Properties predicted by machine learning for real and hypothetical materials.

monoclinic copper cadmium titanium sulfide (Cu$_2$CdTiS$_4$) (Pc, monoclinic), temperature: 300 by ML-DFT-r2SCAN => lattice contribution to the thermal conductivity at 300 K (directional average, single isotope per element, r2SCAN + BTE) 2.1 W/m-K